Surrogate-model predictions for possibly hypothetical materials:

amorphous Zr/Hf-doped Al₂O₃ (13 cation % Zr and 9 cation % Hf); ML-r2SCAN+rVV10 (remark: a learned potential made the glass); mass density (ρ) 4.29 g cm⁻³
Cd1 Ge3 Li6 S8 Te2 in C2, Ge_Te defect; ML-r2SCAN+rVV10 with HSE06 band edges (remark: further charges may be stable); (+1/0) donor level above the valence band 1.03 eV
Cs3NaSn3Se8 in P4/nmm; ML-HSE06; predicted energy gap 2.37 eV
Bi1 In4 S8 Sb3 Sn2 Te6 in I-42m; ML-r2SCAN; predicted energy gap 0.68 eV
Bi1 In1 O4 Y2 Zr6 in P1; ML-r2SCAN+rVV10; predicted energy gap 0.00 eV
interface between amorphous Lu₀.₇Ge₀.₃O₁.₆₅ and GaN; ML-r2SCAN with hybrid band edges (remark: a learned potential made the glass; this method failed a lab check); electron injection barrier 1.38 eV
interface of BaTi₀.₂₅Hf₀.₇₅O₃ with CaSn₀.₅Zr₀.₅O₃, pseudomorphic on LaScO₃(001); an ML model of a dielectric-dependent hybrid+SOC (remark: this method failed a lab check); conduction-band offset (second layer minus the first layer) 1.61 eV
amorphous Ti/Ga-doped ZrO₂ (17 cation % Ti and 5 cation % Ga); ML-r2SCAN+rVV10 (remark: a learned potential made the glass); mass density (ρ) 5.27 g cm⁻³
Cd1 Cl2 F2 Rb2 in I4/mmm; ML-r2SCAN; enthalpy of formation -2.38 eV per atom
1L MoS₂ supported on NiTe₂; ML-r2SCAN+rVV10; unrelaxed work of separation W_sep 0.30 J m⁻²
K1 S1 Sb1 Se1 in P2₁/m, Ba_K defect; ML-HSE06 (remark: further charges may be stable); (+1/0) donor level above the valence band 1.56 eV
amorphous Ta₁₈.₆Si₁₀.₆La₂.₉O₅₉.₈N₈.₂; ML-r2SCAN (remark: a learned potential made the glass); formation energy -2.76 eV per atom
Hf in P6₃/mmc, dilute Ge impurity; ML-r2SCAN; heat of solution ΔH_sol from the pure element -0.63 eV
Ca1 La2 O6 Zr1 in P2₁/c, (001) surface; ML-r2SCAN; ionisation energy 4.98 eV
cobalt-iron-zirconium-titanium glass (71 at.% Co, 12 at.% Fe, 10 at.% Zr and 7 at.% Ti); ML-r2SCAN (remark: a learned potential made the glass); formation energy -0.02 eV per atom
hexagonal NbSi₂(0001) grown on rhombohedral Ni₃Se₂(10-11); ML-r2SCAN+rVV10 (remark: this method failed a lab check); ideal work of separation 2.10 J m⁻²
As in R-3m; ML-vdW-DF3-opt2; predicted energy gap 0.00 eV
InSi in P213, neutral In vacancy, In-rich; ML-r2SCAN; defect formation energy 0.90 eV
Al1 Ni12 Zn3 in P4/mmm; ML-r2SCAN; Drude plasma frequency 4.71 eV
B2 Co5 La2 Si1 V1 in Immm; ML-r2SCAN; enthalpy of formation -0.32 eV per atom
Ag2 Ga12 Mg14 Pt9 Rh3 in P-4m2; ML-r2SCAN; Drude plasma frequency 5.02 eV
Al1 P4 Y3 in P2/c; ML-r2SCAN; predicted energy gap 0.00 eV
Ag8 Be1 Ga3 Ta3 W1 in Pm-3m; ML-r2SCAN, from the Fermi surface; average unscreened plasma frequency 4.05 eV
Hf2 Mo1 N1 in P6₃/mmc, neutral V_N defect, N-rich limit; ML-r2SCAN; defect formation energy 4.09 eV